ML-r2SCAN with HSE06 band edges gives the CuS–Si (110) interface, with segregated Sr (remark: this method failed a lab check) an n-type barrier height of 0.36 eV.
ML-r2SCAN with HSE06 band edges predicts that the CaGe2–GaSb (110) interface (remark: this method failed a lab check) has an n-type barrier height of 0.29 eV.
ML-r2SCAN with HSE06 band edges gives the CoAl–GaN (000-1) interface (remark: this method failed a lab check) an n-type barrier height of 0.20 eV.
ML-r2SCAN with HSE06 band edges gives the Hf2Au–InGaAs2 (001) interface (remark: this method failed a lab check) an n-type barrier height of -0.20 eV.
ML-r2SCAN with HSE06 band edges predicts that the YAs–GaN (10-10) interface (remark: this method failed a lab check) has an n-type barrier height of 1.06 eV.
ML-r2SCAN with HSE06 band edges gives the V2C–In2AsP (001) interface (remark: this method failed a lab check) an n-type barrier height of -0.05 eV.
ML-r2SCAN with HSE06 band edges predicts that AuZn on Si(111) (remark: this method failed a lab check) has an n-type barrier height of 0.78 eV.
ML-r2SCAN with HSE06 band edges predicts that the ZrTe3–Si (100) interface (remark: this method failed a lab check) has an n-type barrier height of 0.33 eV.
ML-r2SCAN with HSE06 band edges predicts that the PtIn2–AlP (001) interface (remark: this method failed a lab check) has an n-type barrier height of 0.91 eV.
ML-r2SCAN with HSE06 band edges gives the YNi–diamond (100) interface (remark: this method failed a lab check) an n-type barrier height of 4.31 eV.
ML-r2SCAN with HSE06 band edges gives the PtSi–H-terminated diamond (100) interface (remark: this method failed a lab check) an n-type barrier height of 4.90 eV.
ML-r2SCAN with HSE06 band edges gives the ZrMo2–AlSb (110) interface (remark: this method failed a lab check) an n-type barrier height of 0.77 eV.
ML-r2SCAN with HSE06 band edges predicts that the ScRh–β-Ga2O3 (100) interface (remark: this method failed a lab check) has an n-type barrier height of 0.06 eV.
ML-r2SCAN with HSE06 band edges predicts that the NbS–O-terminated diamond (100) interface (remark: this method failed a lab check) has an n-type barrier height of 2.90 eV.
ML-r2SCAN with HSE06 band edges gives the CrB2–Ga2AsP (001) interface (remark: this method failed a lab check) an n-type barrier height of 1.02 eV.
ML-r2SCAN with HSE06 band edges gives the Nb6C5–CdZnTe2 (001) interface (remark: this method failed a lab check) an n-type barrier height of 0.66 eV.
ML-r2SCAN with HSE06 band edges predicts that the Hf2Ni–InGaAs2 (001) interface (remark: this method failed a lab check) has an n-type barrier height of -0.12 eV.
ML-r2SCAN with HSE06 band edges predicts that the V3B2–GaAs (100) interface (remark: this method failed a lab check) has an n-type barrier height of 0.59 eV.
ML-r2SCAN with HSE06 band edges predicts that the MgY–6H-SiC (000-1) interface (remark: this method failed a lab check) has an n-type barrier height of 1.52 eV.
ML-r2SCAN with HSE06 band edges gives Lu5Si3 on 6H-SiC(000-1) (remark: this method failed a lab check) an n-type barrier height of 1.06 eV.
ML-r2SCAN with HSE06 band edges gives the NbN–Si (100) interface, with segregated H (remark: this method failed a lab check) an n-type barrier height of 0.60 eV.
ML-r2SCAN with HSE06 band edges gives the RuO2–AlN (10-10) interface (remark: this method failed a lab check) an n-type barrier height of 3.65 eV.
ML-r2SCAN with HSE06 band edges gives the YZn–Si (100) interface, with segregated H (remark: this method failed a lab check) an n-type barrier height of 0.11 eV.
ML-r2SCAN with HSE06 band edges predicts that YPt2 on GaSb(001) (remark: this method failed a lab check) has an n-type barrier height of 0.22 eV.